| crystal | space group | system | functional | remark | result |
|---|---|---|---|---|---|
| amorphous Si0.81La0.19OxNy (N/(N+O) = 0.43) | - | - | ML-r2SCAN | a learned potential made the glass | static relative permittivity εr 10 |
| Zr2SeS2 | Fddd | - | ML-r2SCAN+rVV10 | - | bulk modulus 81 GPa |
| neptunium triiodide | Cmcm | (001) surface, from the bulk band edges | ML-HSE06 | - | valence band maximum below the vacuum level 6.5 eV |
| Ga0.75In0.25As–In0.6875Ga0.3125As0.6875Sb0.3125 heterointerface, coherently strained to (001)-oriented InAs | - | - | ML-HSE06+SOC | this method failed a lab check | band offset VBM(In0.25Ga0.75As) − VBM(In0.6875Ga0.3125As0.6875Sb0.3125) 0.0 eV |
| HgAl2S4 | Fd-3m | - | ML-r2SCANh | without LO-TO splitting | top zone-centre optical mode 447 cm⁻¹ |
| TaGaP2 | I-4m2 | (112) surface | ML-r2SCAN | - | work function φ 4.5 eV |
| Al0.5In0.5P–Zn0.25Cd0.25Mg0.5S heterointerface, coherently strained to (110)-oriented Ge | - | - | ML-HSE06+SOC | this method failed a lab check | band offset CBM(Zn0.25Cd0.25Mg0.5S) − CBM(In0.5Al0.5P) -0.1 eV |
| amorphous Ge46In11S30Te13 | - | - | ML-r2SCAN+rVV10 | a learned potential made the glass | modulus of elasticity in tension 42 GPa |
| Ca2Hg2SeS3 | Fd-3m | - | ML-r2SCAN and r2SCAN+rVV10 | - | static dielectric constant 19 |
| amorphous SiO2/HfO2 with an oxide layer of 50% Gd and 50% Bi | - | - | ML-r2SCAN | a learned potential made the glass; this method failed a lab check; the HfO2 is largely crystalline | threshold-voltage change (ΔVTH) -0.61 V |
| Zn2Cu8NiRu | C2/m | (71-1) surface | ML-r2SCAN | - | E_surf 1.6 J/m^2 |
| amorphous Al2O3-Ta2O5-Y2O3 (27 mol% Ta2O5 and 21 mol% Y2O3, balance Al2O3) | - | - | an ML model of a learned potential | - | volumetric mass density 5.2 g/cm^3 |